Learned estimates of DFT results for known or invented materials (not first-principles results).

When the point defect As(S) in Al2CS (P-4m2) is calculated with ML-DD-RSH-CAM (remark: further charges may be stable), the donor level (+1/0) above Ev is 0.46 eV.
When NpBr2O (Cmcm) is calculated with ML-r2SCAN+rVV10, the electron band mass is 7.6 mₑ.
When Li2ScV(AsO4)2(OH)2 (P-1) is calculated with ML-r2SCAN+U, the electron band mass is 13.4 mₑ.
We ran an ML model of the study of a defect (r2SCAN, against HSE06's band edges) on the point defect Mg(Cu) in Li4Ca2Cu6As4S13 (I-42m) (remark: further charges may be stable) and found that its energy of formation of the defect with the Fermi energy at the gap centre, in the growth limit that favours it is 1.12 eV.
When paired N-on-S and S-on-N antisites in Mg(SSiN)2 (C2/c) (charge: 0) is calculated with ML-DFT (r2SCAN), the ΔE for site exchange of a nearby atom pair is 2.49 eV.
When the (111) facet of magnesium calcium chloride (Mg3CaCl8) (I4/mmm) is calculated with ML-DFT (r2SCAN), the E_surf is 0.26 J m-2.
We ran ML-hybrid DFT (HSE06) on the point defect Sb(Zr) in calcium zirconium oxide (Ca2ZrO4) (Pnma) (remark: further charges may be stable) and found that its acceptor level (0/-1) above Ev is 3.57 eV.
We ran ML-r2SCAN+rVV10 with HSE06 band edges on monolayer PtTe2 on NbS2 (remark: this method failed a lab check) and found that its Schottky barrier Φn is 1.03 eV.
When rhodium vanadium fluoride (RhVF4) (Pmn21) is calculated with ML-r2SCAN+U, the electron band mass is 4.3 mₑ.
We ran ML-DFT (r2SCAN) on thallium lanthanum molybdenum oxide (TlLaMo2O8) (Pbcn) and found that its electron band mass is 2.51 mₑ.
We ran ML-HSE06 with spin-orbit coupling on Cs4NaLa4Hf3Ag3Se16 (P-1) and found that its estimated band gap Eg is 1.98 eV.
When the point defect Au(Ti) in titanium oxide (TiO2) (I41/amd) is calculated with ML-r2SCAN with HSE06 band edges (remark: further charges may be stable), the donor level (+1/0) above Ev is 1.24 eV.